Bi₂CaPdO₆ (P2₁/c); ML-r2SCAN meta-GGA; electronic polarizability volume: 22.0 Å³ per formula unit
CTe (R-3m); ML-r2SCAN and r2SCAN+rVV10; electronic polarizability volume: 7.5 Å³ per formula unit
K₂ScInO₄ (P-1); ML-HSE06 hybrid DFT; electronic polarizability volume: 12.3 Å³ per formula unit
Ca₂B₂O₅ (P-1); ML-HSE06 hybrid DFT; electronic polarizability volume: 9.3 Å³ per formula unit
Li₄CaMg₂Mn₂Zn₂As₆ (P-4m2); ML-r2SCAN meta-GGA; electronic polarizability volume: 44.5 Å³ per formula unit
Ca₂Sn₃O₈ (Ima2); ML-r2SCAN+U and HSE06; electronic polarizability volume: 18.9 Å³ per formula unit
NaBaFeO₃ (Cmce); ML-r2SCAN+U and HSE06; electronic polarizability volume: 10.1 Å³ per formula unit
CuHfO₃ (P-1); ML-HSE06 hybrid DFT; electronic polarizability volume: 7.5 Å³ per formula unit
Sc₂S₃ (I4₁/amd); ML-r2SCAN meta-GGA; electronic polarizability volume: 17.3 Å³ per formula unit
Cs2Cd3S4 (Ibam); ML-HSE06 hybrid DFT; electronic polarizability volume: 33.2 Å³ per formula unit
Ca2Al3Sn2RhO12 (P-1); ML-r2SCAN meta-GGA; electronic polarizability volume: 27.2 Å³ per formula unit
Ti14Ge11O50 (Cccm); ML-r2SCAN meta-GGA; electronic polarizability volume: 58.6 Å³ per formula unit